Machine-learning estimates for possibly hypothetical materials (not simulated directly)

Formula & Theory & Remark & Density [g/cm³] \\
\hline
Sn0.53Zn0.27In0.13Hf0.07O1.66 glass & ML-r2SCAN+rVV10 & a learned potential made the glass & 6.70 \\
Si-Nb-B glass (20 at.% Nb and 20 at.% B, balance Si) & ML-r2SCAN & a learned potential made the glass & 4.91 \\